Machine-learning estimates, not calculations

Formula	Theory	Remark	Result
tetragonal Ba2ZnN2(101)/wurtzite CuI(10-10)	surrogate r2SCAN+rVV10	-	work of separation (WoS) 0.42 J/m²
body-centered tetragonal In(101)/tetragonal Rb2CaH4(001)	surrogate r2SCAN+rVV10	this method failed a lab check: work of separation	work of separation (WoS) 0.45 J/m²
body-centered tetragonal In(001)/pyrochlore La2Sn2O7(100)	surrogate r2SCAN+rVV10	this method failed a lab check: work of separation	work of separation (WoS) 1.98 J/m²
hexagonal Tc(10-11)/fcc Au(111)	surrogate r2SCAN+rVV10	-	work of separation (WoS) 3.49 J/m²
bcc Nb(110)/orthorhombic PdSi(111)	surrogate r2SCAN+rVV10	-	work of separation (WoS) 4.32 J/m²
Td-WTe2(001)/bcc V(111)	surrogate r2SCAN+rVV10	-	work of separation (WoS) 2.12 J/m²
CsCl-type SmRh(110)/orthorhombic Sr2SnS4(100)	surrogate r2SCAN+rVV10	this method failed a lab check: work of separation	work of separation (WoS) 1.4 J/m²
hcp Os(0001)/monoclinic MoO2(10-1)	surrogate r2SCAN+rVV10	-	work of separation (WoS) 2.74 J/m²
Pu2C3-type Y2C3(110)/CaCu5-type ThIr5(10-10)	surrogate r2SCAN+rVV10	-	work of separation (WoS) 3.57 J/m²
cubic Mo3Ga(100)/hexagonal Nb3S4(10-10)	surrogate r2SCAN+rVV10	-	work of separation (WoS) 2.49 J/m²
CsCl-type LiTl(110)/trigonal Ti6O(10-10)	surrogate r2SCAN+rVV10	-	work of separation (WoS) 2.27 J/m²
Pm-3m SrMg(111) on Fm-3m ErSb(100)	surrogate r2SCAN+rVV10	-	work of separation (WoS) 1.21 J/m²
C2/m TiO(001) on Pmmn Ag3Sn(001)	surrogate r2SCAN+rVV10	-	work of separation (WoS) 1.95 J/m²
P4/mmm Sr2Nb5O9(001) on Im-3m Ta(110)	surrogate r2SCAN+rVV10	-	work of separation (WoS) 2.41 J/m²
hexagonal Mg(10-11)/orthorhombic Pd2B(101)	surrogate r2SCAN+rVV10	-	work of separation (WoS) 2.64 J/m²
cubic TaN(100)/monoclinic Ta2Se3(10-1)	surrogate r2SCAN+rVV10	-	work of separation (WoS) 1.33 J/m²
cubic TiC(100)/rhombohedral Ti8C5(01-12)	surrogate r2SCAN+rVV10	-	work of separation (WoS) 4.47 J/m²
α-Pa(101)/rhombohedral Y2C(0001)	surrogate r2SCAN+rVV10	-	work of separation (WoS) 2.28 J/m²
Be(0001) deposited on MoN(10−10) (δ-MoN type)	surrogate r2SCAN+rVV10	this method has passed no lab check, and failed one on pairs that react	interfacial cleavage energy 2.66 J/m²
tetragonal AgLaOS(001)/cubic BaZrO3(100)	surrogate r2SCAN+rVV10	-	work of separation (WoS) 1.32 J/m²
P63/mmc Sr(10-11) on Fm-3m Ir(110)	surrogate r2SCAN+rVV10	-	work of separation (WoS) 3.19 J/m²
α-MoGe2(100)/hexagonal Ti(10-11)	surrogate r2SCAN+rVV10	-	work of separation (WoS) 4.03 J/m²
cubic Rb2PbCl6(100)/tetragonal AgTcO4(001)	surrogate r2SCAN+rVV10	-	work of separation (WoS) 0.24 J/m²
P6/mmm YB2(10-11) on P63/mmc MoTe2(0001)	surrogate r2SCAN+rVV10	this method failed a lab check: work of separation	work of separation (WoS) 0.83 J/m²
hexagonal Pd2Ge(10-10)/cubic PbSe(100)	surrogate r2SCAN+rVV10	this method failed a lab check: work of separation	work of separation (WoS) 1.19 J/m²
I41md NbP(103) on Fd-3m LiGa(111)	surrogate r2SCAN+rVV10	-	work of separation (WoS) 1.36 J/m²
hexagonal VB2(10-11)/bcc Mo(111)	surrogate r2SCAN+rVV10	-	work of separation (WoS) 4.03 J/m²
hexagonal Mo2GaC(0001)/cubic GaAs(111)A	surrogate r2SCAN+rVV10	this method failed a lab check: work of separation	work of separation (WoS) 2.95 J/m²
C15 ScNi2(110)/cubic CsPbBr3(110)	surrogate r2SCAN+rVV10	this method failed a lab check: work of separation	work of separation (WoS) 1.34 J/m²
C40 TaGe2(10-10)/hexagonal Hf(0001)	surrogate r2SCAN+rVV10	-	work of separation (WoS) 3.86 J/m²
monoclinic LuTaO4(010)/orthorhombic CsO(010)	surrogate r2SCAN+rVV10	-	work of separation (WoS) 0.54 J/m²
fcc Ag(100)/hexagonal WC(11-20)	surrogate r2SCAN+rVV10	-	work of separation (WoS) 2.68 J/m²